Surrogate-model predictions

At the ML-estimated r2SCAN+rVV10 level, Ru(0001)/YAlO3(010) (remark: this method failed a lab check: a work of adhesion's change between two substrates) shows an ideal work of separation of 2.31 J/m^2.
According to ML-estimated r2SCAN+rVV10, an orthorhombic CaPtO3(001)/orthorhombic SiS2(110) junction has an ideal work of separation of 0.37 J/m^2.
According to ML-estimated r2SCAN+rVV10, a tetragonal Sn(100)/orthorhombic Li2PdO2(011) junction (remark: this method failed a lab check: work of separation) has an ideal work of separation of 0.57 J/m^2.
At the ML-estimated r2SCAN+rVV10 level, a rhombohedral LaCuO3(11-20)/cubic LaAlO3(110) junction (remark: this method failed a lab check: work of separation) shows an ideal work of separation of 3.59 J/m^2.
At the ML-estimated r2SCAN+rVV10 level, Im-3m Cr(100) on Pm-3m KMgF3(100) (remark: this method failed a lab check: work of separation) shows an ideal work of separation of 0.51 J/m^2.
According to ML-estimated r2SCAN+rVV10, a tetragonal MoB(001)/hexagonal Ti3AlC2(0001) junction has an ideal work of separation of 5.19 J/m^2.
According to ML-estimated r2SCAN+rVV10, Fm-3m LiBr(110) on F-43m ScAuSn(110) has an ideal work of separation of 0.58 J/m^2.
According to ML-estimated r2SCAN+rVV10, a hexagonal Nb4AlC3(0001)/orthorhombic YScO3(110) junction (remark: this method failed a lab check: work of separation) has an ideal work of separation of 1.85 J/m^2.